Machine-learning estimates, not calculations

ML-estimated r²SCAN gives W migration by the interstitial mechanism in LiTaO3 [R3c] (rhombohedral, charge +4) a migration barrier of 2.12 eV.
estimated r²SCAN gives Sn migration by the interstitial mechanism in AlAs [F-43m] (zinc-blende, charge +2) a migration barrier of 1.43 eV.
estimated r²SCAN gives boron hopping between interstitial positions in orthorhombic HfO₂ [Pca2₁, no. 29] (polar orthorhombic, 1+ charge state) a migration barrier of 1.04 eV.
ML-r²SCAN gives hafnium hopping between interstitial positions in GaAs (neutral charge state) a migration barrier of 1.58 eV.
ML-estimated r²SCAN predicts that C migration by the interstitial mechanism in BeO [P63mc] (wurtzite, charge +4) has a migration barrier of 2.34 eV.
ML-estimated r²SCAN gives Hf migration by the interstitial mechanism in BAs [F-43m] (zinc-blende, charge +1) a migration barrier of 2.78 eV.
surrogate r²SCAN gives the iodine–vacancy pair moving on the oxygen sublattice in cubic Sc₂O₃ [Ia3̄, no. 206] (bixbyite, 3+ charge state) a migration barrier of 2.25 eV.
ML-HSE06 gives the rhenium–vacancy pair moving on the aluminum sublattice in rhombohedral Al₂O₃ [R3̄c, no. 167] (corundum, 3- charge state) a migration barrier of 2.93 eV.
ML-r²SCAN predicts that the tin–vacancy pair moving on the titanium sublattice in cubic TiC [Fm3̄m, no. 225] (rock-salt) has a migration barrier of 5.31 eV.
ML-estimated HSE06 gives the bromine–vacancy pair moving on the selenium sublattice in ZnSe (3+ charge state) a migration barrier of 1.5 eV.
surrogate r²SCAN gives As migration by the vacancy mechanism in ZrSiO4 [I41/amd] (zircon-type, on O's site, paired with a vacancy of O, charge -1) a migration barrier of 3.82 eV.
surrogate HSE06 gives manganese hopping between interstitial positions in tetragonal TiO₂ [I4₁/amd, no. 141] (anatase, 2+ charge state) a migration barrier of 0.91 eV.